Tl6Zn3CdI14 (Pbam) by ML-HSE → predicted band gap 3.02 eV
Ca2OBrF (C2/m) by ML-HSE → predicted band gap 5.32 eV
MgSc2ON2 (P21/m) by ML-HSE → predicted band gap 2.24 eV
CsAlSi3As4 (P-42m) by ML-G0W0 with spin-orbit coupling → predicted band gap 1.85 eV